Task: estimate the ML-r2SCAN+rVV10 result for the (010) facet of Bi₃InS₆ (bismuth indium sulfide) in Cmc2₁ (from the bulk band edges).
Answer: ionization potential (IP) 6.41 eV

Q: What does ML-r2SCAN+rVV10 give for C₄₂Al₃₇N₂₁ glass (ρ = 2.909 g/cm³) (remark: a learned potential made the glass)?
A: The Young's modulus is 309 GPa.